Surrogate-model predictions

wurtzite AlN, Mn_Al-Zn_Al complex by ML-predicted HSE06 (remark: shallow levels aren't counted) → energy of the -1/-2 transition above the valence band top 3.01 eV